compound & symmetry & system & functional & result \\
\hline
LuSc(BO3)2(10-14) surface & R-3 & - & an ML model of the study of adsorption in HSE06+D4 (starting from r²SCAN's structures) & S adsorption energy (HSE06+D4) 1.12 eV \\
Ti3In(111) surface & Pm-3m & - & ML-r²SCAN & r²SCAN ΔE_ads(N) -3.26 eV \\
MoLa3 & P-6m2 & (30-31) surface & ML-r²SCAN & r²SCAN ΔE_ads(S) -3.80 eV \\
Pd7Fe4Pb(001) surface & P4/nmm & - & ML-RPBE & RPBE ΔE_ads(*H) 0.00 eV \\
Ga3InO6 & Pcca & (011) surface & an ML model of the study of adsorption in HSE06 (starting from r²SCAN's structures) & HSE06 adsorption energy of OH 1.75 eV \\
Pd4TlSb12(100) surface & Im-3 & - & an ML model of the study of adsorption in HSE06 (starting from r²SCAN's structures) & HSE06 adsorption energy of HCOO -0.87 eV \\
silicon carbide(110) surface & Pbam & - & an ML model of the study of adsorption in HSE06+D4 (starting from r²SCAN's structures) & H adsorption energy (HSE06+D4) -1.07 eV \\
Na2CeInS4(100) surface & P2/m & - & an ML model of the study of adsorption in HSE06 (starting from r²SCAN's structures) & O adsorption energy (HSE06) 1.25 eV \\
YB7O12 & Im-3 & (110) surface & ML-r²SCAN & r²SCAN ΔE_ads(S) 0.93 eV \\
Y5Sb4Se(010) surface & Immm & - & ML-RPBE & RPBE ΔE_ads(*N) 0.59 eV \\
Hf3PdSb7(001) surface & Pnma & - & ML-BEEF-vdW, on RPBE's structures & adsorption energy ΔE_H calculated with the BEEF-vdW functional -0.11 eV \\
Ba3In4Sn4(100) surface & Immm & - & ML-RPBE & RPBE ΔE_ads(*C) 3.82 eV \\
BaTi8NbGa26CaPt5(001) surface & I4mm & - & ML-RPBE & RPBE ΔE_ads(*C) 2.99 eV \\
MoC & P-6m2 & (0001) surface & ML-r²SCAN & r²SCAN ΔE_ads(H) -1.11 eV \\
CePdSb(10-12) surface & P63/mmc & - & ML-r²SCAN & E_ads of CH3 (r2SCAN) 0.18 eV \\
NbPt2B4 & Immm & (112) surface & an ML model of the study of adsorption in HSE06 (starting from r²SCAN's structures) & F adsorption energy (HSE06) -1.04 eV \\
TaIr4In3 & Pmmn & (001) surface & ML-RPBE & RPBE ΔE_ads(*H) -0.31 eV \\
Mn5Hg2Si(107) surface & I4/mmm & - & an ML model of the study of adsorption in HSE06 (starting from r²SCAN's structures) & Cl adsorption energy (HSE06) -1.65 eV \\
Sr2Nb8O11(112) surface & I4/mmm & - & ML-r²SCAN & E_ads of H2O (r2SCAN) -1.14 eV \\
Mg3SeNi8(0001) surface & R3m & - & ML-RPBE & RPBE ΔE_ads(*H) -0.62 eV \\
LaSn2C2(013) surface & Fddd & - & ML-RPBE & RPBE ΔE_ads(*Cl) -1.52 eV \\
Mn3S2(201) surface & P4/mbm & - & ML-RPBE & RPBE ΔE_ads(*N) 0.29 eV \\
NaPaSb2(10-10) surface & R-3m & - & an ML model of the study of adsorption in HSE06+D4 (starting from r²SCAN's structures) & E_ads of CO (HSE06+D4) -0.96 eV \\
Ba2Mg3Zn2Cd3Ge5(01-12) surface & P3m1 & - & ML-RPBE & RPBE ΔE_ads(*H) -0.11 eV \\
Co2ZrAl(110) surface & Fm-3m & - & ML-RPBE & RPBE ΔE_ads(*N) -1.51 eV \\
MgHfSi2(001) surface & Amm2 & - & ML-RPBE & CH3 adsorption energy (RPBE) 0.52 eV \\
Mg4Ti3VN8(10-11) surface & P63/mmc & - & ML-RPBE & RPBE ΔE_ads(*O) -0.74 eV \\
Na4RuIr3C4 & Pm & (012) surface & ML-r²SCAN & E_ads of CO (r2SCAN) -2.15 eV \\
ThZn2Sn2(112) surface & P4/nmm & - & ML-r²SCAN & E_ads of CH3 (r2SCAN) 0.34 eV \\
SrMnP(001) surface & P4/nmm & - & an ML model of the study of adsorption in HSE06+D4 (starting from r²SCAN's structures) & F adsorption energy (HSE06+D4) -2.74 eV \\
Ni16CuSn4PTeSe(001) surface & I4mm & - & ML-r²SCAN & r²SCAN ΔE_ads(S) -0.01 eV \\
Ir3TlH(100) surface & Pm-3m & - & ML-r²SCAN & r²SCAN ΔE_ads(S) -2.26 eV \\